# Neural-network predictions for possibly hypothetical materials

Ba2NF (10-14) deposited on Cu3NbSe4 (100) by ML-r2SCAN+rVV10 with HSE06 band edges => valence band offset Ev(Ba2NF) − Ev(Cu3NbSe4) 1.28 eV
F-43m AgI(110) on I-42d CuGaS2(110) by ML-r2SCAN+rVV10 with HSE06 band edges => valence band offset Ev(AgI) − Ev(CuGaS2) -0.31 eV
ZnPtF6 (01-12) deposited on Sb2Se3 (100) by ML-r2SCAN+rVV10 with HSE06 band edges => valence band offset Ev(ZnPtF6) − Ev(Sb2Se3) -3.42 eV
Pn-3m Ag2O(110) on P-3m1 ZrSe2(0001) by ML-r2SCAN+rVV10 with HSE06 band edges => valence band offset Ev(Ag2O) − Ev(ZrSe2) 0.05 eV
MgF2 (110) deposited on Sm2O2Te (101) by ML-r2SCAN+rVV10 with HSE06 band edges (remark: 4f levels left out) => valence band offset Ev(MgF2) − Ev(Sm2O2Te) -6.91 eV
I4/mmm Ba2ZnN2(001) on Pnma YF3(111) by ML-r2SCAN+rVV10 with HSE06 band edges => valence band offset Ev(Ba2ZnN2) − Ev(YF3) 7.00 eV
Cu2CdSnS4 (001) deposited on BaHfN2 (001), lattice match 2 by ML-r2SCAN+rVV10 with HSE06 band edges => valence band offset Ev(Cu2CdSnS4) − Ev(BaHfN2) -0.58 eV
Pnma SrV2O6(001) on R-3 ZnSnF6(01-12) by ML-r2SCAN+rVV10 with HSE06 band edges => valence band offset Ev(SrV2O6) − Ev(ZnSnF6) 2.35 eV
LuNbO4 (110) deposited on RbLaSe2 (10-14) by ML-r2SCAN+rVV10 with HSE06 band edges => valence band offset Ev(LuNbO4) − Ev(RbLaSe2) -2.10 eV
trigonal SiO2 (10-10) deposited on TeO2 (101), lattice match 2 by ML-r2SCAN+rVV10 with HSE06 band edges => valence band offset Ev(SiO2) − Ev(TeO2) -1.79 eV
Sr3Sn2O7 (100) deposited on cubic Ti (110), lattice match 2 by ML-r2SCAN+rVV10 with HSE06 band edges => valence band offset Ev(Sr3Sn2O7) − Ev(Ti) -3.48 eV
ZnPtF6 (01-12) deposited on Y2Ti2O7 (100) by ML-r2SCAN+rVV10 with HSE06 band edges => valence band offset Ev(ZnPtF6) − Ev(Y2Ti2O7) -1.26 eV
TmN (100) deposited on Ga2AsP (001) [zincblende (100)] by ML-r2SCAN+rVV10 with HSE06 band edges (remark: 4f levels left out) => valence band offset Ev(TmN) − Ev(Ga2AsP) -0.73 eV
InGaAs2 (100) [zincblende (110)] deposited on WSn2 (0001) (P6_3/mmc) by ML-r2SCAN+rVV10 with HSE06 band edges => valence band offset Ev(InGaAs2) − Ev(WSn2) 0.04 eV
CaNb2O4 (100) deposited on Y6WO12 (01-12), lattice match 2 by ML-r2SCAN+rVV10 with HSE06 band edges => valence band offset Ev(CaNb2O4) − Ev(Y6WO12) 3.58 eV
MgTiO3 (0001) deposited on MnTiO3 (0001) by ML-r2SCAN+rVV10 with HSE06 band edges => valence band offset Ev(MgTiO3) − Ev(MnTiO3) -1.82 eV